| crystal | space group | system | method | result |
|---|---|---|---|---|
| Ni2TiSi | Fm-3m | (213) slab | ML-RPBE | RPBE-calculated adsorption energy E_ads for OH -1.33 eV |
| CaCuSn | P63/mmc | (0001) surface | an ML model of the study of adsorption in HSE06 (starting from r2SCAN's structures) | HSE06 adsorption energy of Cl -2.56 eV |
| V5Se4Te4 | P-1 | (111) surface | ML-RPBE | ΔE_H (RPBE) 0.24 eV |
| K2ScSbSe2S3 | Ama2 | (001) surface | an ML model of the study of adsorption in HSE06+D4 (starting from r2SCAN+rVV10's structures) | HSE06+D4 adsorption energy of hydrogen 0.38 eV |
| Y17Se24 | I-4 | (101) slab | an ML model of the study of adsorption in HSE06+D4 (starting from r2SCAN's structures) | HSE06+D4 adsorption energy of chlorine -2.88 eV |
| zirconium nitride (ZrN) | P6_3/mmc | (10-10) slab | an ML model of the study of adsorption in HSE06 (starting from r2SCAN's structures) | HSE06 adsorption energy of H -1.13 eV |
| SrAg3As2 | C2/m | (20-1) surface | ML-r²SCAN | energy of adsorption of CO (r²SCAN meta-GGA) -0.54 eV |
| LaFe2SiC | Cmcm | (001) slab | an ML model of the study of adsorption in HSE06+D4 (starting from r2SCAN's structures) | HSE06+D4 adsorption energy of oxygen -2.12 eV |
| Os11IrSi12 | Fm-3m | (110) surface | ML-RPBE | RPBE-calculated adsorption energy E_ads for OH -0.16 eV |
| Sc3BiAsO | P2_1/m | (10-2) slab | ML-RPBE | ΔE_H (RPBE) -0.58 eV |
| Dy(HCO2)3 | R3m | (11-20) surface | ML-RPBE | ΔE_H (RPBE) 1.01 eV |
| Ni2NbSn | Fm-3m | (100) slab | an ML model of the study of adsorption in HSE06 (starting from r2SCAN's structures) | HSE06 adsorption energy of O -1.34 eV |
| Ni2CoAl | Fm-3m | (110) slab | ML-r²SCAN | E_ads(O) from r2SCAN -0.60 eV |
| Fe2IrC | P6_3/mmc | (10-10) slab | ML-r²SCAN | energy of adsorption of OH (r²SCAN meta-GGA) -0.48 eV |
| Bi2InTe4 | R-3m | (0001) slab | ML-RPBE | RPBE-calculated adsorption energy E_ads for CH3 1.50 eV |
| U2Mo2C3 | C2/m | (31-1) surface | ML-r²SCAN | E_ads(H) from r2SCAN -0.93 eV |
| Rb2Pt3Se4 | Fmmm | (001) slab | an ML model of the study of adsorption in HSE06+D4 (starting from r2SCAN's structures) | HSE06+D4 adsorption energy of sulfur 0.69 eV |
| strontium zirconate (SrZrO3) | I4/mcm | (111) slab | an ML model of the study of adsorption in HSE06+D4 (starting from r2SCAN's structures) | adsorption energy E_ads of CO calculated using HSE06 with the D4 dispersion correction -0.82 eV |
| Cu2Pt | Cmcm | (010) surface | ML-r²SCAN | energy of adsorption of H2O (r²SCAN meta-GGA) -0.40 eV |
| AgPd2Se4 | R-3m | (10-11) slab | ML-RPBE | RPBE-calculated adsorption energy E_ads for OH 0.90 eV |
| FeNi | P4/mmm | (101) slab | ML-RPBE | ΔE_S (RPBE) -1.77 eV |
| CaHfMoO6 | P-42_1m | (001) slab | ML-r²SCAN | E_ads(H) from r2SCAN -0.32 eV |
| LuHf2Si6 | Cmcm | (021) slab | ML-r²SCAN | energy of adsorption of CO (r²SCAN meta-GGA) -1.42 eV |
| YPdAg | Pmma | (011) slab | ML-r²SCAN | energy of adsorption of CO (r²SCAN meta-GGA) -1.33 eV |